{"formula": "Zn6Fe4Cu2Ag15Rh5", "sg": "P-6m2", "xc": "ML-DFT (r2SCAN)", "plasma energy ħω_p [eV]": 4.04}
{"formula": "Ba6Nb4Cu3Pb3O27", "sg": "#2", "xc": "ML-DFT (r2SCAN)", "average linear thermal expansivity at T = 300 K [×10⁻⁶ K⁻¹]": 10.0}
{"formula": "Al3ZnSi3C2N5", "sg": "#1", "xc": "ML-r²SCAN+rVV10, quasi-harmonic to first order", "r²SCAN orientation-averaged coefficient of linear thermal expansion at 300 K [×10⁻⁶ K⁻¹]": 3.1}
{"formula": "non-crystalline Ti14.3Hf9.7Zr9.3O66.7", "xc": "ML-r²SCAN+rVV10", "remark": "a learned potential made the glass", "energy of formation from the elements [eV/atom]": -3.54}
{"formula": "(001)-oriented MoPd8 surface", "sg": "#139", "xc": "ML-DFT (r2SCAN)", "surface energy σ [J m⁻²]": 1.64}
{"formula": "RuPdPt6", "sg": "#123", "xc": "ML-DFT (r2SCAN)", "E_form [eV/atom]": -0.01}
{"formula": "CuInSnS4", "sg": "#82", "case": "Cu_{In}", "xc": "ML-hybrid DFT (HSE06)", "remark": "further charges may be stable", "(-1/0) acceptor level above the valence band [eV]": 0.48}
{"formula": "Ba2SnS5", "sg": "Cm", "xc": "ML-r²SCAN+rVV10", "electron band mass [m_0]": 0.73}
{"formula": "Co2O", "sg": "#224", "xc": "ML-r²SCAN+rVV10", "estimated bandgap energy [eV]": 0.00}
{"formula": "(01-12)-oriented CuIrH6 surface", "sg": "#148", "case": "from the bulk band edges", "xc": "ML-hybrid DFT (HSE06)", "IP [eV]": 6.09}
{"formula": "FeAu", "sg": "P4/mmm", "case": "(101) surface", "xc": "ML-DFT (r2SCAN)", "work function Φ [eV]": 4.76}
{"formula": "KLi4Se3", "sg": "#12", "xc": "ML-DFT-PBEsol", "E_form [eV/atom]": -1.12}